{"compound": "CaMgRhAl2", "space_group": "P4/mmm", "method": "ML-r2SCAN", "estimated energy band gap [eV]": 0.00}
{"compound": "crystalline Hf3RuC4 on amorphous ZrO2 with 4.5 O/nm² between them", "method": "ML-r2SCAN", "remark": "a learned potential made the glass", "work of separation with slabs frozen at the interface geometry [J m⁻²]": 4.06}
{"compound": "AgMo2SbO8", "space_group": "I-4", "system": "(121) surface, from the bulk band edges", "method": "ML-HSE06", "IP [eV]": 7.39}
{"compound": "KTa2AgP6O21", "space_group": "P1", "system": "at 300 K", "method": "ML-r2SCAN", "lattice thermal conductivity κ_l in the absence of isotopic disorder [W/(m K)]": 0.83}
{"compound": "Si76Te24 glass", "method": "ML-r²SCAN+rVV10", "remark": "a learned potential made the glass", "mass per unit volume [g/cc]": 3.59}
{"compound": "Ba3Gd2(PO4)4", "space_group": "C2/c", "system": "(11-1) surface", "method": "ML-r2SCAN", "surface formation energy [J m⁻²]": 0.70}
{"compound": "Al0.64Y0.24Ca0.12O0.576N0.576 glass", "method": "ML-r²SCAN+rVV10", "remark": "a learned potential made the glass", "Young's modulus (Y) [GPa]": 142}
{"compound": "89SnO2–4.7Ga2O3–6.3SiO2 glass (mol%)", "method": "ML-r²SCAN with HSE06's shift", "remark": "a learned potential made the glass; this method failed a lab check", "estimated E_Tauc [eV]": 2.34}